Surrogate-model predictions

Task: estimate the estimated r2SCAN result for Re<sub>i</sub> migration in wurtzite GaN [P6<sub>3</sub>mc] (2+ charge state).
Answer: migration barrier 1.35 eV

Task: estimate the surrogate HSE06 result for Ge on Si's site next to Pt on C's site in 4H-SiC [P63mc] (remark: shallow levels aren't counted).
Answer: (+3/+2) CTL below the CBM 3.02 eV

Task: estimate the ML-HSE06 result for a substitutional Zn impurity at the Ga site complexed with the O self-interstitial (Zn<sub>Ga</sub>–O<sub>i</sub>) in β-Ga<sub>2</sub>O<sub>3</sub> (remark: shallow levels aren't counted).
Answer: (+1/0) CTL above the VBM 0.8 eV

Task: estimate the ML-predicted HSE06 result for a substitutional Fe impurity at the Hf site complexed with the O self-interstitial (Fe<sub>Hf</sub>–O<sub>i</sub>) in ferroelectric orthorhombic HfO<sub>2</sub> (remark: shallow levels aren't counted).
Answer: (-3/-4) CTL above the VBM 3.56 eV

Task: estimate the ML-estimated HSE06 result for a substitutional Sr impurity at the Al site complexed with a Li interstitial defect (Sr<sub>Al</sub>–Li<sub>i</sub>) in α-Al<sub>2</sub>O<sub>3</sub> [R-3c].
Answer: complex binding energy for neutral defects (positive means attraction) 7.57 eV

Task: estimate the ML-predicted HSE06 result for Y on Zr's site next to Zn on Zr's site in HfZrO4 [Pc] (an ordered alloy) (remark: shallow levels aren't counted).
Answer: (+1/0) CTL above the VBM 0.63 eV

Q: What does estimated HSE06 give for substitutional Se complexed with a H interstitial defect (Se<sub>Si</sub>–H<sub>i</sub>) in c-Si?
A: The complex binding energy for E<sub>F</sub> at midgap (positive means attraction) is 1.44 eV.

Q: What does surrogate HSE06 give for a substitutional O impurity at the N site complexed with a C interstitial defect (O<sub>N</sub>–C<sub>i</sub>) in beta-N<sub>4</sub>Si<sub>3</sub>?
A: The complex binding energy for O<sub>N</sub><sup>-1</sup> + C<sub>i</sub><sup>-2</sup> → (O<sub>N</sub>-C<sub>i</sub>)<sup>-3</sup> (positive means attraction) is 0.59 eV.